# Values estimated by a neural network

Calculations on Ag(100) [Fm-3m] on an IrP3(100) [Im-3] substrate with ML-r2SCAN+rVV10 (remark: this method failed a lab check) yield a work of separation of 1.68 J/m².
With ML-r2SCAN+U, with HSE06's ε∞, we obtain for Ba2PO4 (P21/c, monoclinic) a static permittivity of 14.0.
Calculations on amorphous Si68Y32 oxynitride with 28% N with ML-HSE (remark: a learned potential made the glass) yield an estimated gap with tail states of 4.61 eV.
Calculations on CdBeTeSe (Cc) with ML-r2SCAN and r2SCAN+rVV10 yield a static permittivity of 9.7.